Predictions of a model fitted to DFT for real and hypothetical materials (not first-principles results).

According to ML-hybrid DFT (HSE06), the (100) surface of Pr2ScGaO6 in P21/c (from the bulk band edges) (remark: 4f levels left out) has an ionization potential (IP) of 7.16 eV.

According to ML-hybrid DFT (HSE06), the (010) surface of InVO4 in Pban (from the bulk band edges) has an ionization potential (IP) of 9.16 eV.

According to ML-DFT (r2SCAN), CdAl2S4(101) surface in No. 82 (from the bulk band edges) has an ionization potential (IP) of 7.22 eV.

According to ML-DFT (r2SCAN), Zn4Se3O(11-20) surface in No. 160 (from the bulk band edges) has an ionization potential (IP) of 5.71 eV.

According to ML-DFT (r2SCAN), Ba(IO3)2·H2O(110) surface in No. 15 (from the bulk band edges) has an ionization potential (IP) of 6.92 eV.

At the ML-hybrid DFT (HSE06) level, the (11-2) surface of KHC2Te4 in P21/c (from the bulk band edges) shows an ionization potential (IP) of 4.81 eV.

At the ML-hybrid DFT (HSE06) level, SrCa2Sb2(10-12) surface in No. 164 (from the bulk band edges) shows an ionization potential (IP) of 3.97 eV.

At the ML-hybrid DFT (HSE06) level, AlInO3(010) surface in No. 33 (from the bulk band edges) shows an ionization potential (IP) of 8.59 eV.

According to ML-r2SCAN+rVV10, Al3Ge2As3(01-18) surface in No. 160 (from the bulk band edges) has an ionization potential (IP) of 5.09 eV.

At the ML-DFT (r2SCAN) level, the (101) surface of Ag5(PO4)S in P4/nmm (from the bulk band edges) shows an ionization potential (IP) of 5.56 eV.

According to ML-hybrid DFT (HSE06), SrMn2P2(011) surface in No. 62 (from the bulk band edges) has an ionization potential (IP) of 4.18 eV.

At the ML-hybrid DFT (HSE06) level, the (110) surface of In2NbO5 in Cm (from the bulk band edges) shows an ionization potential (IP) of 5.85 eV.

At the ML-hybrid DFT (HSE06) level, MgAlPO(121) surface in No. 62 (from the bulk band edges) shows an ionization potential (IP) of 5.66 eV.

At the ML-hybrid DFT (HSE06) level, Zn2Sn2As3P(001) surface in No. 5 (from the bulk band edges) shows an ionization potential (IP) of 4.85 eV.

According to ML-r2SCAN+rVV10, CdBeTe2(010) surface in No. 31 (from the bulk band edges) has an ionization potential (IP) of 5.15 eV.

At the ML-hybrid DFT (HSE06) level, the (100) surface of Sc2O3 in Cm (from the bulk band edges) shows an ionization potential (IP) of 7.42 eV.